Estimates, from a fitted model

The ML-estimated bandgap of Ag₂As₆Ca₃O₂₁Se₄ is 3.30 eV.
The ML-estimated resistivity ρ of Ta₀.₉₇Nb₀.₀₃Si is 11.0 μΩ cm.
The ML-estimated elastic constant C11 of Au₉Hf₂Zn₃ is 130 GPa.
The ML-estimated bulk modulus of EuW0.75Mo0.25O4 [I41/a] is 98 GPa.
The ML-estimated bandgap of Mg₃Sb₁.₅Bi₀.₄₉Te₀.₀₀₉₅O₀.₀₀₀₅ is 0.47 eV.
The ML-estimated bulk modulus of AsCsMg is 23.2 GPa.
The ML-estimated total thermal conductivity of Br₈C₄Ca₉Er₂ is 3.25 W/(m K).
The ML-estimated elastic stiffness constant C12 of hexagonal MnZn₂ (P6₃/mmc, hexagonal) is 71 GPa.